Predictions of a model fitted to DFT for materials that may not exist (not simulated directly)

At the ML-r²SCAN level, HfIrSi (space group Pnma, #62) shows a heat of formation of -1.17 eV/atom.
At the ML-GGA-PBEsol level, AgCr<sub>2</sub>S<sub>4</sub> (space group C2/m, #12) shows a heat of formation of -0.49 eV/atom.